Values estimated by a neural network for known or invented materials (not first-principles results).

KSeCl3 in P21/m / ML-r²SCAN+rVV10 / hole mass: 3.3 m_e
K3S6Sm2Y in C2, No. 5 / ML-r²SCAN+rVV10 / electron effective mass: 0.60 electron masses
(100) Ba4F2N4W surface in P21/m, No. 11, from the bulk band edges / ML-HSE06 / ionization energy: 2.89 eV
AgF6NiRh in P42nm, No. 102 / ML-r²SCAN+U / hole mass: 9.4 m_e
CaZr0.25Sn0.75O3/Ca0.5Pb0.5ZrO3 on Sr0.5Pb0.5Hf0.5Sn0.5O3(001) / an ML model of a dielectric-dependent hybrid+SOC (remark: this method failed a lab check) / hole barrier from the first layer into the second: -1.60 eV
arsenic in R-3m, No. 166, Ga as a dilute alloying solute / ML-r²SCAN+rVV10 / heat of solution from its element: 0.13 eV
CsZrPt5Si2 in Cm / ML-r2SCAN / bulk modulus: 71 GPa
ordered Mg0.75Cd0.25S in P-43m, No. 215 / ML-HSE06 / predicted band gap: 3.74 eV